Learned estimates of DFT results for real and hypothetical materials (not simulated directly)

| crystal | space group | system | functional | remark | charge-state transition level (0/1−) referenced to the VBM [eV] |
|---|---|---|---|---|---|
| PtP2O6 | No. 53 | F atom occupying an O lattice site | ML-r2SCAN with HSE06 band edges | further charges may be stable | 2.25 |
| BeGa4N4Se | No. 160 | N vacancy defect | ML-DD-RSH-CAM | further charges may be stable | 2.84 |
| titanium rhodium iridium arsenide Ti2RhIrAs2 | No. 6 | C atom occupying an As lattice site | ML-r2SCAN with HSE06 band edges | further charges may be stable | 0.28 |
| AgCd2GaTe4 | I-42m | Ga vacancy | ML-r2SCAN+rVV10 with HSE06 band edges | further charges may be stable | 0.41 |
| TiSiO4 | No. 216 | Al atom occupying a Ti lattice site | ML-r2SCAN with HSE06 band edges | further charges may be stable | 2.07 |
| Y2Zr2O5Se2 | No. 139 | Mg atom occupying an Y lattice site | ML-DD-RSH-CAM | further charges may be stable | 0.19 |
| BaCdSe2 | Pmc21 | Cd on Ba's site | ML-r2SCAN+rVV10 with HSE06 band edges | further charges may be stable | 2.04 |
| AgCu2PS4 | Pmn21 | N on S's site | ML-r2SCAN with HSE06 band edges | further charges may be stable | 0.38 |
| Li9Sn6H2ClF18 | No. 167 | F vacancy defect | ML-DD-RSH-CAM | further charges may be stable | 4.54 |
| Ag3Sn2Ge3P6 | No. 217 | C atom occupying a P lattice site | ML-r2SCAN with HSE06 band edges | further charges may be stable | 0.02 |
| ZnSiAsSb | Cc | Sn on Sb's site | ML-r2SCAN with HSE06 band edges | further charges may be stable | 0.06 |
| WSeS | No. 164 | antisite S on the W sublattice | ML-HSE06 | further charges may be stable | 0.82 |
| magnesium tantalum oxide MgTa2O6 | No. 60 | Ta self-interstitial | ML-HSE06 | further charges may be stable | 4.77 |
| cadmium tin fluoride CdSnF6 | No. 148 | Li atom occupying a Cd lattice site | ML-HSE06 | further charges may be stable | 1.09 |
| Sr7Dy2Sb14O31 | No. 135 | Sb self-interstitial | ML-HSE06 | further charges may be stable; 4f levels left out | 2.31 |
| ordered SnSe0.8S0.2 | No. 44 | S vacancy defect | ML-DD-RSH-CAM | further charges may be stable | 0.08 |